Properties predicted by machine learning for real and hypothetical materials (not calculations):

ML-r2SCAN meta-GGA run on interface between TaSn2 and AlN(000-1) finished: interfacial energy per unit area (γ_int) = 2.06 J/m^2
ML-r2SCAN meta-GGA run on interface between Mg2Cu and InGaP2(110) finished: interfacial energy per unit area (γ_int) = 0.09 J/m^2
ML-r2SCAN meta-GGA run on Zr2Pd on Si(111) finished: interfacial energy per unit area (γ_int) = -0.53 J/m^2
ML-r2SCAN meta-GGA run on interface between NiAl and Ga2AsSb(001) finished: interfacial energy per unit area (γ_int) = 1.24 J/m^2
ML-r2SCAN meta-GGA run on interface between TiNi2Ga and GaN(10-10) finished: interfacial energy per unit area (γ_int) = 1.01 J/m^2
ML-r2SCAN meta-GGA run on interface between ZrSi and AlGaN2(000-1) finished: interfacial energy per unit area (γ_int) = 0.64 J/m^2
ML-r2SCAN meta-GGA run on interface between AuAl2 and AlAs(110) finished: interfacial energy per unit area (γ_int) = 1.07 J/m^2
ML-r2SCAN meta-GGA run on interface between Ca2N and 6H-SiC(000-1) finished: interfacial energy per unit area (γ_int) = 1.05 J/m^2
ML-r2SCAN meta-GGA run on interface between ZrTe3 and c-BN(001) finished: interfacial energy per unit area (γ_int) = 3.94 J/m^2
ML-r2SCAN meta-GGA run on interface between Ir2Si and AlN(10-10) finished: interfacial energy per unit area (γ_int) = 1.90 J/m^2
ML-r2SCAN meta-GGA run on interface between Ti2N and ZnTe(110) finished: interfacial energy per unit area (γ_int) = 1.12 J/m^2
ML-r2SCAN meta-GGA run on YB2 on ZnSe(110) finished: interfacial energy per unit area (γ_int) = -0.03 J/m^2
ML-r2SCAN meta-GGA run on interface between PdAs2 and Ge(110) finished: interfacial energy per unit area (γ_int) = 0.79 J/m^2
ML-r2SCAN meta-GGA run on interface between Pd and H-terminated diamond(111) finished: interfacial energy per unit area (γ_int) = 0.48 J/m^2
ML-r2SCAN meta-GGA run on interface between Zr5Si3 and InP(110) finished: interfacial energy per unit area (γ_int) = -0.07 J/m^2
ML-r2SCAN meta-GGA run on interface between Nb3In and BeTe(110) finished: interfacial energy per unit area (γ_int) = 0.74 J/m^2